Rough figures, taken from calculations and perturbed at random

Compound & Symmetry & Case & Functional & Remark & Result \\
\hline
polar orthorhombic HfO$_{2}$ & No. 29 & defect pair of a tantalum-on-hafnium substitution and hydrogen in an interstitial position & approximate HSE06 & - & transition level (2+/0) below E$_{c}$ 2.4 eV \\
sapphire (Al$_{2}$O$_{3}$) & - & defect pair of a magnesium-on-aluminum substitution and a titanium-on-aluminum substitution & approximate HSE06 & - & E$_{bind}$ ($\mathrm{Mg_{Al}}$ (q = 0) + $\mathrm{Ti_{Al}}$ (q = +1) → ($\mathrm{Mg_{Al}}$-$\mathrm{Ti_{Al}}$) (q = +1), energy released on pairing) 0.02 eV \\
zinc blende Si$_{0.5}$Ge$_{0.5}$ & - & defect pair of a carbon-on-silicon substitution and a vacancy on the silicon sublattice, compositionally ordered alloy & approximate HSE06 & C_Si–v_Si(0) can rearrange into a lower defect; C_Si–v_Si can rearrange into a lower defect & acceptor level (0/−) above E$_{v}$ 0.2 eV \\
ordered Hf$_{0.5}$Zr$_{0.5}$O$_{2}$ & No. 7 & defect pair of an aluminum-on-hafnium substitution and a titanium-on-hafnium substitution, compositionally ordered alloy & approximate HSE06 & Al_Hf–Ti_Hf can rearrange into a lower defect & E$_{bind}$ ($\mathrm{Al_{Hf}}$ (q = -1) + $\mathrm{Ti_{Hf}}$ (q = -2) → ($\mathrm{Al_{Hf}}$-$\mathrm{Ti_{Hf}}$) (q = -3), energy released on pairing) 0.49 eV \\
diamond cubic Si & Fd-3m & B on Si's site next to Pt on Si's site & approximate HSE06 & - & E$_{bind}$ ($\mathrm{B_{Si}}$ (q = -1) + $\mathrm{Pt_{Si}}$ (q = +2) → ($\mathrm{B_{Si}}$-$\mathrm{Pt_{Si}}$) (q = +1), energy released on pairing) 0.35 eV \\
Y3Al5O12 & Ia-3d & Zr migration by the interstitial mechanism, garnet, charge +2 & approximate r2SCAN & At the highest saddle the closed shell isn't the lowest electronic state; If the spin changes on the way, to 2 unpaired electrons, the barrier in r2SCAN could be as low as 1.94 eV; If the spin changes on the way, to 2 unpaired electrons, the barrier in HSE06 could be as low as 2.12 eV & three-dimensional migration energy 1.42 eV \\
NiSi & No. 62 & diffusion of the $\mathrm{Sn_{Ni}}$-$\mathrm{V_{Ni}}$ complex, orthorhombic & approximate r2SCAN & - & migration energy (E$_{m}$) parallel to [0 1 0] 2.6 eV \\
Ru & No. 194 & diffusion of the $\mathrm{Re_{Ru}}$-$\mathrm{V_{Ru}}$ complex, hcp & approximate r2SCAN & - & three-dimensional migration energy 2.57 eV \\
zinc-blende InP & F-43m & N on P's site next to a vacancy of P & approximate HSE06 & - & transition level (+/−) above E$_{v}$ 1.43 eV \\
GaN & No. 186 & diffusion of the $\mathrm{Ca_{Ga}}$-$\mathrm{V_{Ga}}$ complex, wurtzite, -4 charge state & approximate r2SCAN & The guest and the vacancy have formal charges of one sign, so they may repel, and be kept together only by the definition & migration energy barrier E$_{m}$ parallel to the (0 0 1) plane 1.93 eV \\
4H-SiC & - & defect pair of a boron-on-silicon substitution and fluorine in an interstitial position & approximate HSE06 & B_Si–F_i can rearrange into a lower defect; at or just beyond a band edge in HSE06 & donor level (+/0) above E$_{v}$ -0.08 eV \\
wurtzite ZnO & - & defect pair of a chlorine-on-oxygen substitution and a vacancy on the zinc sublattice & approximate HSE06 & - & E$_{bind}$ ($\mathrm{Cl_{O}}$ (q = +1) + $\mathrm{V_{Zn}}$ (q = -2) → ($\mathrm{Cl_{O}}$-$\mathrm{V_{Zn}}$) (q = -1), energy released on pairing) 1.91 eV \\
WS$_{2}$ & No. 194 & diffusion of the $\mathrm{Se_{S}}$-$\mathrm{V_{S}}$ complex, bulk 2H, neutral & approximate r2SCAN & At the highest saddle the closed shell isn't the lowest electronic state; If the spin changes on the way, to 2 unpaired electrons, the barrier in r2SCAN could be as low as 3.18 eV; If the spin changes on the way, to 2 unpaired electrons, the barrier in HSE06 could be as low as 3.23 eV & migration energy barrier E$_{m}$ parallel to the (0 0 1) plane 3.52 eV \\
beta-Si$_{3}$N$_{4}$ & - & defect pair of a carbon-on-nitrogen substitution and silicon on the nitrogen site & approximate HSE06 & - & E$_{bind}$ (neutral pair from neutral constituents, energy released on pairing) 3.57 eV \\
baddeleyite (ZrO$_{2}$) & - & defect pair of a calcium-on-zirconium substitution and a titanium-on-zirconium substitution & approximate HSE06 & the host may rearrange around Ca_Zr–Ti_Zr(0); the host may rearrange around Ca_Zr(0) & E$_{bind}$ (neutral pair from neutral constituents, energy released on pairing) 0.37 eV \\
hexagonal BN & - & defect pair of an aluminum-on-boron substitution and a magnesium-on-boron substitution & approximate HSE06 & Al_B–Mg_B(0) has rearranged away from the named sites & E$_{bind}$ ($\mathrm{Al_{B}}$ (q = 0) + $\mathrm{Mg_{B}}$ (q = 0) → ($\mathrm{Al_{B}}$-$\mathrm{Mg_{B}}$) (q = 0), energy released on pairing) 0.98 eV \\